Q: What does ML-r2SCAN+U give for Y3Pa4FeNi8O24 (space group Cc)?
A: The ΔE to next VB (same spin) is 0.02 eV.

Q: What does ML-r2SCAN with HSE06 band edges give for a N(Te) center in monoclinic Bi₂HgSrTe₂Se₂ (space group C2) (remark: further charges may be stable)?
A: The (-/0) acceptor level below the conduction band is 0.9 eV.

Q: What does ML-r²SCAN give for F2Ga12Al5 (space group P21/c)?
A: The ωp,min is 3.4 eV.

Q: What does ML-r²SCAN give for rhombohedral intermetallic Sc₄MgPd₂Ga (space group R3̄m)?
A: The CIELAB lightness is 70.

Q: What does ML-r2SCAN+rVV10 give for a-Ga₀.₈₅Zn₀.₀₉Sb₀.₀₆ (remark: a learned potential made the glass)?
A: The average number of nearest neighbors per atom is 7.

Task: estimate the ML-r²SCAN result for tetragonal PuRh₄P₄ (plutonium rhodium phosphide) (space group P4₂/n).
Answer: maximum spin moment within an atomic sphere 4.7 μ_B

Q: What does ML-r²SCAN give for VRh3Ga2 (space group P4/mmm)?
A: The elastic stiffness constant C44 is 115 GPa.

Task: estimate the ML-r²SCAN result for monoclinic Ca₈O₂In (space group C2/m).
Answer: cell volume per atom 29 A^3/atom

Q: What does ML-r²SCAN give for tetragonal intermetallic Hf₂NiRu (space group I4/mmm)?
A: The DOS at EF is 0.50 per eV per atom.

Task: estimate the ML-r2SCAN+rVV10 result for monoclinic Tl₃Sr₂USe₆ (thallium strontium uranium selenide) (space group C2/m).
Answer: Debye temperature θD from the average phonon frequency 188 K

Task: estimate the ML-r2SCAN+rVV10 and r2SCAN result for rhombohedral Bi₂Se₂O (space group R3m).
Answer: h⁺ polaron eff. mass 0.7 mₑ

Task: estimate the ML-r²SCAN result for orthorhombic Sc₂HfO₅ (scandium hafnium oxide) (space group Pnma) (300 K).
Answer: phononic part of the thermal conductivity 2.4 W/mK